formula & symmetry & functional & remark & maximum zone-center phonon frequency (no LO-TO splitting) [cm-1] \\
\hline
rhombohedral Zn$_{3}$MoO$_{6}$ (zinc molybdenum oxide) & R$\bar{3}$, No. 148 & ML-r2SCAN & without LO-TO splitting & 798 \\
SnGe2BiSbTe9 & I4mm & ML-r²SCAN+rVV10 & without LO-TO splitting & 208 \\
rhombohedral Ca$_{2}$ThZrO$_{6}$ (calcium thorium zirconium oxide) & R3, No. 146 & ML-r2SCAN & without LO-TO splitting & 681 \\
tetragonal Zn$_{4}$Ir$_{3}$TaS$_{12}$ (zinc iridium tantalum sulfide) & I$\bar{4}$m2, No. 119 & ML-r2SCAN & without LO-TO splitting & 433 \\
monoclinic Cu$_{2}$MgV$_{2}$O$_{8}$ (copper magnesium vanadium oxide) & C2/m, No. 12 & ML-r²SCAN+U & without LO-TO splitting & 931 \\
Cs3LaNb2O8 & P-3m1 & ML-r2SCAN & without LO-TO splitting & 897 \\
orthorhombic Zn$_{2}$Y$_{3}$Si$_{2}$O$_{8}$F$_{5}$ & Pba2, No. 32 & ML-r2SCAN & without LO-TO splitting & 998 \\
tetragonal CaMnPF & P4/nmm, No. 129 & ML-r2SCAN & without LO-TO splitting & 358 \\
monoclinic Ba$_{2}$Co(OH)$_{6}$ & P2$_{1}$/c, No. 14 & ML-r²SCAN+U & without LO-TO splitting & 3775 \\
trigonal Np$_{2}$O$_{2}$S & P$\bar{3}$m1, No. 164 & ML-r2SCAN & without LO-TO splitting & 421 \\
rhombohedral Ag$_{2}$TiCl$_{6}$ (silver titanium chloride) & R$\bar{3}$, No. 148 & ML-r²SCAN+rVV10 & without LO-TO splitting & 336 \\
SrGaGeH & P3m1 & ML-r2SCAN & without LO-TO splitting & 1284 \\
triclinic YMnZn$_{4}$Bi$_{3}$S$_{11}$ & P$\bar{1}$, No. 2 & ML-r²SCAN+rVV10 & without LO-TO splitting & 340 \\
orthorhombic In$_{33}$Bi$_{31}$O (indium bismuth oxide) & Pmn2$_{1}$, No. 31 & ML-r²SCAN+rVV10 & without LO-TO splitting & 256 \\
Ti10CuNi2P4 & P-1 & ML-r2SCAN & without LO-TO splitting & 409 \\
AgSbF6 & R-3 & ML-r2SCAN & without LO-TO splitting & 628 \\